BePtSe3 [Cmcm]
functional: ML-HSE06
estimated band gap: 0.40 eV

NiSbP [P2_13], Ni–Sb antisite pair, charge: 0
functional: ML-r²SCAN
formation energy of a close antisite pair: 3.65 eV

Sr3AlSb3 [Pnma], (100) surface plane
functional: ML-r²SCAN
E_ads of NH3 (r2SCAN): -0.75 eV

amorphous Ge31As24Se45
functional: ML-r2SCAN with HSE06's shift
remark: a learned potential made the glass; this method failed a lab check
estimated Tauc gap energy ET: 1.13 eV

Ba7LiMn9Sn7F49 [P4/n]
functional: ML-r2SCAN+U+rVV10
electron band mass: 2.54 m₀

Pr2ThFe3HgB2 [P321], (11-21) surface plane
functional: ML-r²SCAN
work function Φ: 3.26 eV

RhP2 [P2_1/c], carbon incorporated on the phosphorus sublattice
functional: ML-r2SCAN with HSE06 band edges
remark: further charges may be stable
E(0/-1) - E_VBM: 0.04 eV

CaCu3Co4O12 [Im-3], neutral O vacancy, O-rich
functional: ML-r2SCAN+U
defect formation energy: 1.84 eV

HfPt5Pd [P4/mmm]
functional: ML-r²SCAN
ωp: 5.08 eV

PbSnO3/La0.5Bi0.5Ga0.25Sc0.75O3 interface, pseudomorphic on BaTi0.5Ge0.5O3(001)
functional: an ML model of a dielectric-dependent hybrid+SOC
remark: this method failed a lab check
electron barrier from the first layer into the second layer: 0.99 eV

amorphous SiO2/HfO2 gate stack with 50% Dy–50% Ca oxide dipole layer
functional: ML-r²SCAN
remark: a learned potential made the glass; this method failed a lab check; the HfO2 is largely crystalline
ΔVth: -0.668 V

ZnBeS2 [I-42d], (103) surface plane
functional: ML-r²SCAN
γ_surf: 0.76 J/m^2

Ni [P6_3/mmc], single hafnium impurity atom
functional: ML-r²SCAN
E_sol relative to the pure solute element: -1.05 eV

Sc2Th [Immm], (103) surface plane
functional: ML-r²SCAN
work function Φ: 3.43 eV

amorphous SiO2/HfO2 gate stack with 50% B–50% La oxide dipole layer
functional: ML-r²SCAN
remark: a learned potential made the glass; this method failed a lab check; the HfO2 is largely crystalline
ΔVth: -0.466 V

GaSb0.5As0.5/In0.5Al0.5As0.5Sb0.5 interface, pseudomorphic on In0.375Ga0.625Sb(110)
functional: ML-HSE06+SOC
remark: this method failed a lab check
hole barrier from the first layer into the second layer: 0.35 eV

InSbS3 [Pnma], tin incorporated on the indium sublattice
functional: ML-HSE06
remark: further charges may be stable
E(+1/0) - E_VBM: 1.67 eV

In2O3 [R-3c], zirconium incorporated on the indium sublattice
functional: ML-r2SCAN with HSE06 band edges
remark: further charges may be stable
E(+1/0) - E_VBM: 2.69 eV

P-6m2 LiPd(10-10) on I4/mmm Dy2O2Te(101), fit 2
functional: ML-r2SCAN+rVV10
remark: this method failed a lab check
interface separation energy: 1.44 J/m^2

La2Cu5Ga9 [I4/mmm]
functional: ML-r²SCAN
B0: 96 GPa

a-Mg82P18
functional: ML-r²SCAN
remark: a learned potential made the glass; the modulus is about 15% above a fully relaxed glass's
modulus of elasticity: 48.6 GPa

Pm-3m RbAu(110) on Fd-3m Si(100), fit 3
functional: ML-r2SCAN+rVV10 with HSE06 band edges
hole barrier from the film into the substrate: 0.08 eV

TbLi2TlAs2 [P-3m1]
functional: ML-r²SCAN
heat of formation: -0.96 eV per atom

amorphous Ge27Ga19Se41Te13
functional: ML-r2SCAN+D3
remark: a learned potential made the glass
energy of formation per atom: -0.27 eV per atom